About these data: all values are estimated by a machine-learned model of the named method and are neither calculated nor measured. Some random noise has been added.

We consider Sn occupying one Si site at the interface of Sr5Si3 on SiGe(001) (remark: an idealized interface), for which the estimated r2SCAN solute segregation energy (energy with the dopant at its preferred interface site less that with it in the semiconductor) is about -0.5 eV.
The estimated r2SCAN dopant segregation energy (positive if the dopant prefers the semiconductor interior to every interface site) for C at a site normally held by Si at the boundary between Si(110) and a film of VGe2 (remark: an idealized interface) is about -0.1 eV.
With the estimated r2SCAN functional, the bulk-to-interface transfer energy (dopant energy at the best interface site minus that in the semiconductor) for an interface between Sn and Ge(001) containing substitutional Se (remark: an idealized interface) works out to about -2.0 eV.
In the case of one Mn atom in an interstitial position placed at the PtSi (MnP type)-on-Ge(111) interface (remark: an idealized interface), the bulk-to-interface segregation energy from estimated r2SCAN is -2.4 eV.
Entry for the Ni_i defect at the interface between amorphous SnO2 and Si(001) (remark: an idealized interface; a learned potential made the glass): estimated r2SCAN bulk-to-interface transfer energy (dopant energy at the best interface site minus that in the semiconductor) = -0.16 eV.
The bulk-to-interface transfer energy (dopant energy at the best interface site minus that in the semiconductor) that estimated r2SCAN assigns to amorphous SnO2 on Si(001) with a single Sc interstitial at the interface (remark: an idealized interface; a learned potential made the glass) is -5.16 eV.
For one Ga atom in place of a host Si atom at the interface of Pb on Si(110) (remark: an idealized interface), the segregation energy per atom (most stable interface position minus a position inside the semiconductor) expected from estimated r2SCAN is -0.54 eV.
Within estimated r2SCAN, the segregation energy per atom (most stable interface position minus a position inside the semiconductor) for the Ta interstitial sitting between the Ta2B film and the Si(001) surface (remark: an idealized interface) comes to -2.7 eV.
